About these data: all values are estimated by a machine-learned model of the named method and are neither calculated nor measured. Some random noise has been added.

Turning to the nearest-neighbour pair of the Be-on-Al substitution and one As atom in place of a host O atom in θ-Al2O3, the ML-estimated HSE06 complex binding energy (sum of the two neutral formation energies minus that of the neutral pair) amounts to 2.3 eV.
For the Mn_i defect in the first coordination shell of the Be_Zr substitutional defect in zircon, ZrSiO4, the binding energy (neutral pair relative to its separate neutral parts, positive if bound) expected from ML-estimated HSE06 is about 7.4 eV.
In ML-estimated r2SCAN, the interfacial segregation energy associated with the S_Si substitutional defect at the junction of Mg (hcp) and Si(110) (remark: an idealized interface) is -2.4 eV.
The ML-estimated HSE06 value of the pair binding strength (energy by which the neutral pair lies below its separate neutral constituents) for Sn on the Zn sublattice adjacent to Ni on the Zn sublattice in wurtzite ZnO is 1.6 eV.
We report the ML-estimated r2SCAN solute segregation energy (energy with the dopant at its preferred interface site less that with it in the semiconductor) for the amorphous Y0.9Hf0.1O1.55/SiGe3(001) interface with Pt at an interstitial site (remark: an idealized interface; a learned potential made the glass) as -0.4 eV.
We consider Te substituting for C and the O interstitial on neighbouring sites in 4H-SiC, for which the ML-estimated HSE06 pair binding energy (neutral charge states, negative if unbound) is about 2.4 eV.
For the segregation energy (final minus initial energy as the dopant leaves the semiconductor interior for the best interface site) for Al occupying one Si site in the interfacial region of Zr/Si(111) (remark: an idealized interface), the ML-estimated r2SCAN value is about -1.4 eV.
We consider silicon containing a single Pd atom replacing Si and substitutional Ag on the Si site as nearest neighbours, for which the ML-estimated HSE06 pair binding energy (energy of the isolated neutral defects minus that of the neutral pair) is 0.6 eV.
Within ML-estimated HSE06, the defect-pair binding energy for the nearest-neighbour configuration of Co on a host lattice site and the Co interstitial in Ge (remark: all defects neutral) comes to 1.45 eV.
For a system consisting of Sn substituting for Ti adjacent to the F interstitial in TiO2 (I41/amd), the ML-estimated HSE06 binding energy (drop in energy from two distant neutral defects to one neutral pair) is about 0.7 eV.
Turning to the nearest-neighbour pair of an extra Al atom between lattice sites and the O-on-Ge substitution in SiGe, ordered as zinc blende (the real alloy is random), the ML-estimated HSE06 neutral-state binding energy amounts to 3.8 eV.
According to ML-estimated r2SCAN+rVV10, the interfacial work of separation for an interface holding 1.3e15 S atoms per square centimetre between Co(0001) and tetragonal zirconia-type ZrO2(101) (remark: this method failed a lab check: a work of adhesion's change between two substrates) equals 0.79 J/m2.
The short answer is that the ML-estimated r2SCAN dopant segregation energy for an interstitial F atom at the plane of contact between Zr5Ge3 and Si(001) (remark: an idealized interface) is -1.6 eV.
When As occupying one Si site where Zr5Si3 meets Si(111) (remark: an idealized interface) is treated with ML-estimated r2SCAN, the bulk-to-interface segregation energy is -1.3 eV.
For B at a site normally held by Si where ZrSi meets Si(110) (remark: an idealized interface), the dopant segregation energy expected from ML-estimated r2SCAN is -1.11 eV.
The entry for the V(110)/orthorhombic perovskite-type LaInO3(100) interface after the addition of H impurities at 4.3e14 cm⁻² (remark: this method failed a lab check: a work of adhesion's change between two substrates) records the ML-estimated r2SCAN+rVV10 relaxed work of separation (impurity left on the energetically preferred surface) as 3.20 J/m2.
Turning to a film of CuAu(101) on TaSi2(11-21) (C40 structure) with O at 7.8 atoms per nm² at the interface (remark: this method has passed no lab check, and failed one on pairs that react), the ML-estimated r2SCAN+rVV10 impurity-modified work of separation amounts to 1.00 J/m².
Estimated neutral binding energy (referenced to the two isolated neutral defects, positive if pairing is favoured) for the Al interstitial and the Ag-on-Mo substitution in adjacent positions in the MoS2 (P63/mmc) lattice (ML-estimated HSE06): about 2.7 eV.
